SnS (space group Pnma), (012) surface, from the bulk band edges | ML-HSE06 | valence band maximum below the vacuum level: 4.95 eV
Al2Si2O7 (space group C2/c), (001) surface, from the bulk band edges | ML-HSE06 | valence band maximum below the vacuum level: 8.69 eV